Formula  Functional  Remark  Conduction band step from the first layer to the second layer [eV]
La0.5Y0.5Sc0.75Lu0.25O3/LaScxLu1−xO3 (x = 0.75) heterostructure on KTaO3(001)  an ML model of a dielectric-dependent hybrid + SOC  this method failed a lab check  -0.07